Estimated by a model fitted to DFT

According to surrogate r2SCAN+rVV10, Pnma ZrGe(010) on P42/mnm TiO2(101) (remark: this method failed a lab check: work of separation) has a work of separation W_sep of 1.8 J/m^2. At the surrogate r2SCAN+rVV10 level, HgCdTe2(100) [zincblende (110)]/Te3SeO8(001) shows a work of separation W_sep of 0.3 J/m^2. According to surrogate r2SCAN+rVV10, YB2(10-11)/Ar(100) (remark: this method failed a lab check: work of separation) has a work of separation W_sep of 0.2 J/m^2. At the surrogate r2SCAN+rVV10 level, AuZn(110)/Ag2O(100) (remark: this method failed a lab check: work of separation) shows a work of separation W_sep of 2.1 J/m^2.